Output of a DFT surrogate for materials that may not exist (not calculations):

ML-r2SCAN meta-GGA run on HfRh4S2Au in I-4 finished: intraband plasma frequency = 2.68 eV
ML-r²SCAN+rVV10 run on WCuCs3S5 in Pnma finished: shear modulus μ = 7.4 GPa
ML-r²SCAN+rVV10 run on Im-3m Ta(110) on R-3m MgAl2Se4(0001) (remark: this method failed a lab check) finished: ideal work of separation = 0.94 J/m²
ML-r²SCAN+rVV10 run on Sc6TiSe3S2 in P-3m1, (10-11) surface finished: E_vac − EF = 3.18 eV
ML-r²SCAN+rVV10 with HSE06 band edges run on Ga(010)/LiYF4(112) (scheelite structure) finished: n-type Schottky barrier height = 4.12 eV
ML-r²SCAN+rVV10 run on Fr2SBr2F4 in I4/m finished: hole effective mass mh* = 3.15 m_0
ML-r2SCAN meta-GGA run on Y5Rh2Bi in I4/mcm (remark: without LO-TO splitting) finished: ω_max(Γ) = 182 1/cm
ML-r2SCAN meta-GGA run on Tl2Mg3O4 in P1 finished: enthalpy of formation = -2.07 eV/atom